ML estimates (not simulated directly):

rock-salt InTe (100) covered by tetragonal Sn (110) by ML-r2SCAN+rVV10 → contact potential 0.1 eV